Estimates, from a fitted model

Columns: ML-estimated thermal conductivity [W/(m K)]; ML-estimated α_L [ppm/K]
CoS3 8, 11.2
Cr0.8V0.2S 3.0, 14.0
Ga2TaTe4 1.2, 15.3
YbAs3F12 1.4, 21.8
RbTl2Br3 0.35, 35.6
Ge1.01S0.25Te0.75 (R3m) 1.0, 14.9
FeTe3Ge 1.7, 13.2
KZnTeO6 2.4, 16.7
BaTaSe3 2.8, 14.0
CoLaSO 2.7, 13.8
Ca3Ir2O7 (Ccce) 4.6, 9.7
BaAg2SiS4 0.54, 13.7
Hf3Cr3Sb4 (I-43d) 2.4, 13.0
CuZrN2 12, 7.2
Mg3Mn3Al2O12 4.6, 7.3
RbNbGeO5 1.7, 8.6
Ba3In3Ag6Au2F27 0.60, 19.8
MgAg2SnSe4 (I222) 0.58, 5.4
Cu1.32Zn0.68P2O7 3.0, 8.6
Cu12Bi4O13 1.2, 10.1
Er0.9Fe0.1SeClO3 (Pnma) 2.2, 11.7
Cd0.81Be0.19Te 1.7, 6.6
Zn0.9Be0.1Te 5.3, 8.6
Ba0.18Sr0.82SnO3 3.2, 9.5
Ca3GaSb3 (P21/c) 1.5, 15.0
Li7BiSeO4 1.7, 22.5
YFeSb 3.9, 13.2
As2Ni3 15, 14.2
Sr2Ca3Lu4W3O20 1.8, 9.4
Al0.48Y0.2Ga1.26In0.06O3 4.0, 7.3
Cr4Sb2O11 16, 5.2
CeFe3.88Os0.12P12 13, 8.1